Machine-learning estimates, not calculations

the rhombohedral RbSmO2(10-14)/trigonal La2O2S(0001) interface was studied in ML-r2SCAN+rVV10, where its interface separation energy equals 0.8 J m-2.

I4/m Ba2CaWO6(112) on Fddd Sc2Te3(001) was studied in ML-r2SCAN+rVV10, where its interface separation energy equals 1 J m-2.

Within ML-r2SCAN+rVV10, the hexagonal Ta2GaC(0001)/tetragonal ZnGeP2(101) interface (remark: this method failed a lab check: work of separation) is found to have an interface separation energy of 3.2 J m-2.

Within ML-r2SCAN+rVV10, the cubic CuAu3(111)/tetragonal Ta5Ge3(110) interface is found to have an interface separation energy of 3.6 J m-2.

Within ML-r2SCAN+rVV10, the hexagonal Y5Ge3(10-10)/hexagonal Tc(10-11) interface is found to have an interface separation energy of 4 J m-2.

the hexagonal Co(10-11)/cubic PdSb2(100) interface was studied in ML-r2SCAN+rVV10, where its interface separation energy equals 2.3 J m-2.

Within ML-r2SCAN+rVV10, the interface between Al3Sc(111) and scheelite-structured CaWO4(001) (remark: this method failed a lab check: a work of adhesion's change between two substrates) is found to have a work of interfacial separation per unit area of 0.7 J m-2.

Within ML-r2SCAN+rVV10, the cubic VN(100)/cubic Pb(111) interface is found to have an interface separation energy of 0.9 J m-2.

P4/nmm SrTiN2(001) on Pm-3m BaSnO3(100) was studied in ML-r2SCAN+rVV10, where its interface separation energy equals 1.5 J m-2.

the cubic LiTl(110)/cubic Ag(111) interface was studied in ML-r2SCAN+rVV10, where its interface separation energy equals 1.5 J m-2.

the tetragonal Ti5Si4(101)/tetragonal Nb3Si2(100) interface was studied in ML-r2SCAN+rVV10, where its interface separation energy equals 4.1 J m-2.

the cubic MgAg(110)/cubic Co2MnGe(110) interface was studied in ML-r2SCAN+rVV10, where its interface separation energy equals 2.6 J m-2.

the hexagonal SrIn2P2(0001)/tetragonal Ba2PbO4(110) interface was studied in ML-r2SCAN+rVV10, where its interface separation energy equals 1.7 J m-2.

Within ML-r2SCAN+rVV10, Im-3m K(111) on P-3m1 BaMg2Sb2(0001) (remark: this method failed a lab check: work of separation) is found to have an interface separation energy of 0.5 J m-2.

Within ML-r2SCAN+rVV10, the rhombohedral Ni3S2(10-11)/hexagonal CuAlO2(10-10) interface (remark: this method failed a lab check: work of separation) is found to have an interface separation energy of 0.6 J m-2.

P-6m2 WC(10-10) on Pnma CoB(210) was studied in ML-r2SCAN+rVV10, where its interface separation energy equals 4.2 J m-2.

the cubic CaF2(110)/orthorhombic InOF(100) interface was studied in ML-r2SCAN+rVV10, where its interface separation energy equals 1 J m-2.

the orthorhombic SrSn(111)/tetragonal Hf2Si(001) interface was studied in ML-r2SCAN+rVV10, where its interface separation energy equals 2 J m-2.

the monoclinic Ni3Sn4(100)/orthorhombic LaRh(010) interface was studied in ML-r2SCAN+rVV10, where its interface separation energy equals 2.2 J m-2.

the tetragonal Zr9S2(001)/hexagonal Tc(0001) interface was studied in ML-r2SCAN+rVV10, where its interface separation energy equals 4.2 J m-2.

Fm-3m YN(100) on P-4m2 AlGaAs2(001) [zincblende (100)] was studied in ML-r2SCAN+rVV10, where its interface separation energy equals 1.1 J m-2.

Within ML-r2SCAN+rVV10, the cubic NbN(100)/tetragonal MnAl(001) interface is found to have an interface separation energy of 2.9 J m-2.

Within ML-r2SCAN+rVV10, Pm-3m TaIr3(100) on I4/mmm Hf3Te2(001) is found to have an interface separation energy of 1.8 J m-2.

Within ML-r2SCAN+rVV10, P63/mmc Nb2GaC(0001) on P63/mmc Cd(0001) is found to have an interface separation energy of 2.8 J m-2.

the tetragonal TiAl(110)/orthorhombic Bi2Al4O9(001) interface was studied in ML-r2SCAN+rVV10 (remark: this method failed a lab check: work of separation), where its interface separation energy equals 1.3 J m-2.

Within ML-r2SCAN+rVV10, the cubic TiTc(110)/orthorhombic Sr2SnS4(010) interface (remark: this method failed a lab check: work of separation) is found to have an interface separation energy of 1.6 J m-2.

Within ML-r2SCAN+rVV10, the tetragonal Sn(101)/tetragonal Ta4N5(100) interface is found to have an interface separation energy of 1.7 J m-2.

Within ML-r2SCAN+rVV10, Ibam SiS2(010) on P-3m1 CaMg2Bi2(0001) is found to have an interface separation energy of 0.2 J m-2.

Within ML-r2SCAN+rVV10, Pm-3m YZn(110) on Fm-3m LaTe(100) is found to have an interface separation energy of 1.2 J m-2.

the interface between TiN(001) and V-terminated cubic perovskite-structured SrVO3(001) was studied in ML-r2SCAN+rVV10 (remark: this method has passed no lab check, and failed one on pairs that react), where its work of interfacial separation per unit area equals 1.6 J m-2.

Within ML-r2SCAN+rVV10, the hexagonal MgB2(10-11)/cubic RbBr(100) interface (remark: this method failed a lab check: work of separation) is found to have an interface separation energy of 0.4 J m-2.

the hexagonal CdS(10-10)/orthorhombic BaCl2(001) interface was studied in ML-r2SCAN+rVV10, where its interface separation energy equals 0.4 J m-2.